Estimates, from a fitted model

Columns: ML-estimated Debye temperature θ_D [K]; ML-estimated polycrystalline shear modulus [gigapascals]; ML-estimated enthalpy of formation from the elements [eV atom⁻¹]; ML-estimated volume per atom [Å³]; ML-estimated hardness [GPa]
MnInCo2: 310, 64, -0.10, 13.56, 5.0
LuIn2Cu5: 270, 43.6, -0.24, 15.62, 4.3
La₅Sn₃Ag intermetallic: 180, 24.6, -0.74, 31.1, 2.7
barium gadolinium scandium sulfide Ba₃GdScS₆: 260, 30.6, -2.4, 26.2, 2.7
praseodymium gadolinium hydride Pr₄GdH: 170, 19.8, -0.26, 29.1, 1.1
yttrium cobalt germanide Y₃Co₄Ge₄: 390, 67, -0.67, 16.79, 7.2
CuSr₂SO₆: 370, 36.2, -2.3, 12.89, 5.6
Dy₂Sb₄Ir₃: 220, 47.2, -0.8, 21.5, 4.9
tetragonal LuGeSi₅ [P4/mmm, no. 123]: 410, 51, -0.16, 18.07, 6.2
LaP₃Ir: 360, 67, -1.1, 18.48, 8
VRuBi intermetallic: 240, 41.7, -0.07, 18.91, 3.4
Tb(YCo)2: 210, 21.5, -0.20, 22.6, 2.8
C₂Ta: 650, 227, -0.33, 9.69, 31
niobium rhenium arsenide NbReAs: 290, 93, -0.41, 15.70, 8.0
barium indium phosphide Ba₅In₄P₅: 220, 23.1, -0.9, 30.2, 2.8
holmium palladium antimonide HoPdSb: 270, 46.5, -1.2, 22.8, 4.8
gallium tin mercury sulfide Ga₂Sn₂HgS₆: 210, 17.3, -0.62, 24.2, 2.0
zirconium telluride Zr₇Te₃: 250, 45.2, -0.77, 22.8, 4.9
KCu4Ga3S6Te: 290, 27.4, -0.71, 20.6, 3.2
cubic magnesium osmium sulfide Mg₂Os₂S₇ [Fd3̄m, no. 227]: 330, 42.5, -0.77, 17.91, 5.3
rhodium iron germanide Rh₂FeGe: 330, 69, -0.41, 13.46, 5.0
In₂₃Si₆Ru₇: 250, 47.6, -0.23, 20.4, 4.3
Cr₀.₅₈C₀.₃₆Se₁.₈₈O₀.₁₂: 190, 12.5, -0.30, 22.8, 2.5
Ca₅Ga₄Bi₅ intermetallic: 190, 22.6, -0.63, 28.3, 1.8
calcium zinc ruthenium oxide Ca₃ZnRuO₆: 440, 54, -2.5, 12.10, 9
SnCu₂SrTe₂S₂: 220, 18.9, -0.75, 25.5, 2.2
vanadium zirconium nitride VZr₇N₈: 590, 149, -1.8, 11.70, 23
molybdenum gallium sulfide Mo₄Ga₂₀.₂S₀.₈: 280, 50, -0.18, 17.98, 4.3
CoTeBr: 180, 16.4, -0.38, 24.1, 2.3
cerium tungsten silicide Ce₂W₃Si₅: 330, 84, -0.56, 17.70, 9
cubic barium lanthanum selenide BaLa₂Se₄ [I4̄3d, no. 220]: 220, 27.9, -2.3, 28.3, 2.3
barium indium antimonide Ba₅In₂Sb₆: 180, 19.1, -1.0, 36.9, 2.1